Approximate values: calculated results with some random noise added.

The approximate DFT-HSE06 value of the segregation energy E_seg from the Al0.5Ga0.5As interior for interfacial Mn occupying Al or Ga lattice sites in the Al0.5Ga0.5As/GaAs(001) heterostructure (1.56·10¹⁴ at./cm²) is -0.1 eV.
Turning to P42/nmc ZrO2(100) on Pnma BeAl2O4(101), the approximate r2SCAN+rVV10 with HSE06 band edges barrier height for electrons going from BeAl2O4 to ZrO2 amounts to -1.67 eV.
When the Mg–Si complex (MgAl–SiAl) in alpha-alumina (No. 167) is treated with approximate DFT-HSE06, the (0/2-) defect level below the bottom of the conduction band is about 1.0 eV.
Evaluating the solute energy difference (germanium interior minus silicon interior) for Te substituting for Ge or Si at the Ge/Si(001) heterointerface (1.69·10¹⁴ at./cm²) with approximate DFT-HSE06 gives about 0.10 eV.
We consider the N–N complex (NO–NO) in tetragonal rutile tin dioxide, for which the approximate DFT-r2SCAN energy of the lowest-lying structure found with net charge -2 and pair distance 4.13 Å, referenced to the closest pair is about 0.0 eV.
Based on approximate r2SCAN+rVV10 with HSE06 band edges, the φBp for P63/mmc RhTe(10-10) on Fm-3m PbSe(100) (remark: this method failed a lab check: a barrier's change between two metals on one substrate) is estimated at 0.1 eV.
At the approximate HSE06 + SOC level, the barrier height for electrons going from Al0.625Ga0.375As0.8125P0.1875 to In0.3125Al0.6875As0.5P0.5 for the Al0.625Ga0.375As0.8125P0.1875/In0.3125Al0.6875As0.5P0.5 heterojunction (substrate: GaAs(001)) is about 0.2 eV.
This section concerns the Si–vacancy complex (SiSc–VO) in cubic scandium oxide (No. 206), whose energy of the lowest-lying structure found with net charge +3 and pair distance 4.18 Å, referenced to the closest pair in approximate DFT-r2SCAN is 1.3 eV.
